Approximate values from a learned model (not calculations)

ML-DFT (r2SCAN) gives rhombohedral Ag$_3$VO$_4$ in R3c a low-frequency dielectric constant of 10.5.
ML-r²SCAN+U and HSE06 predicts that rhombohedral HgMn$_2$UO$_6$ in R3 has a low-frequency dielectric constant of 19.1.
ML-DFT (r2SCAN) gives rhombohedral Sb$_2$AsPO$_{10}$ in R3 a low-frequency dielectric constant of 8.7.
ML-DFT (r2SCAN) predicts that Pb2(O2)F2 in C2/m has a low-frequency dielectric constant of 17.7.
ML-r²SCAN and r²SCAN+rVV10 predicts that tetragonal KGa$_3$ in I$\bar{4}$m2 has a low-frequency dielectric constant of 30.3.
ML-r²SCAN+U, with HSE06's ε∞ gives monoclinic Na$_4$CoO$_3$ in Cc a low-frequency dielectric constant of 8.3.
ML-DFT (r2SCAN) gives hexagonal CdTiSi$_3$O$_9$ in P$\bar{6}$c2 a low-frequency dielectric constant of 9.9.
ML-r²SCAN and HSE06 gives tetragonal Ba$_6$Zr$_2$UCu$_4$Au$_8$Se$_{18}$ in P$\bar{4}$2$_1$m a low-frequency dielectric constant of 14.7.
ML-DFT (r2SCAN) predicts that monoclinic In$_2$W$_2$O$_9$ in P2$_1$/c has a low-frequency dielectric constant of 20.7.
ML-r²SCAN and HSE06 predicts that Na4FeI6F in F-43m has a low-frequency dielectric constant of 7.5.
ML-r²SCAN+U and HSE06 gives triclinic V$_2$CoAs$_4$O$_{14}$·2H$_2$O in P$\bar{1}$ a low-frequency dielectric constant of 7.7.
ML-hybrid DFT (HSE06) gives CeGeO4 in I41/amd a low-frequency dielectric constant of 18.6.
ML-r²SCANh predicts that triclinic C$_{18}$H$_{12}$N$_2$O$_6$ in P$\bar{1}$ has a low-frequency dielectric constant of 4.35.
ML-DFT (r2SCAN) predicts that triclinic CsK$_2$Ag$_3$As$_2$ in P$\bar{1}$ has a low-frequency dielectric constant of 11.5.
ML-hybrid DFT (HSE06) gives Tb2GaAlO6 in P21/c a low-frequency dielectric constant of 17.3.
ML-DFT (r2SCAN) gives orthorhombic ScGaAs$_2$ in Cmc2$_1$ a low-frequency dielectric constant of 21.4.